Estimates, from a fitted model

# ML-estimated specific electrical resistance [μΩ cm]; ML-estimated Debye temperature [K]
La₀.₅₁Lu₀.₄₉As is 150 280
Ni5Au3 is 13.8 270
YCrSb₃ is 103 230
LiSm₃ (space group Pnma) is 117 160
Y₃Al₄Ge₄ is 32.8 370
NdPd₂B₂ (space group I4/mmm) is 64 300
PPd₀.₇Au₀.₃ is 71 260
MoZnCo (space group P6₃/mmc) is 46.2 400